Estimates for ideal, clean interfaces

estimated r²SCAN+rVV10 gives TaSb$_2$(001)/B$_6$As(10$\bar{1}$1) (remark: this method failed a lab check: work of separation) a work of separation W$_{sep}$ of 3.2 J/m^2.
estimated r²SCAN+rVV10 predicts that a film of Fe(110) on C40-type VSi$_2$(11$\bar{2}$1) (remark: this method has passed no lab check, and failed one on pairs that react) has a work of separation W$_{sep}$ of 4.3 J/m^2.
estimated r²SCAN+rVV10 gives Pnma HfSi(001) on I4/mcm Ta2Ni(110) a work of separation W$_{sep}$ of 3.9 J/m^2.
estimated r²SCAN+rVV10 gives HfC(100)/LaTaO$_4$(100) (remark: this method failed a lab check: work of separation) a work of separation W$_{sep}$ of 0.9 J/m^2.
estimated r²SCAN+rVV10 gives Pa-3 CuS2(110) on P4/nmm LaCuOS(102) (remark: this method failed a lab check: work of separation) a work of separation W$_{sep}$ of 0.8 J/m^2.
estimated r²SCAN+rVV10 gives Ti$_2$AlC(0001)/Ge(100) (remark: this method failed a lab check: work of separation) a work of separation W$_{sep}$ of 3.2 J/m^2.
estimated r²SCAN+rVV10 predicts that KMgF$_3$(100)/Ba$_2$SnO$_4$(001) has a work of separation W$_{sep}$ of 2 J/m^2.
estimated r²SCAN+rVV10 predicts that Fm-3m PbSe(100) on Fm-3m NiO(100) has a work of separation W$_{sep}$ of 0.8 J/m^2.
estimated r²SCAN+rVV10 predicts that Fd-3m YIr2(110) on Pm-3m LaAlO3(110) (remark: this method failed a lab check: work of separation) has a work of separation W$_{sep}$ of 1.7 J/m^2.
estimated r²SCAN+rVV10 predicts that RbLuO$_2$(0001)/ThOTe(001) has a work of separation W$_{sep}$ of 0.3 J/m^2.
estimated r²SCAN+rVV10 gives InS(101)/Ba$_2$BiSbO$_6$(0001) a work of separation W$_{sep}$ of 0.9 J/m^2.
estimated r²SCAN+rVV10 gives TiRu(110)/SrPd$_5$(10$\bar{1}$0) a work of separation W$_{sep}$ of 4.3 J/m^2.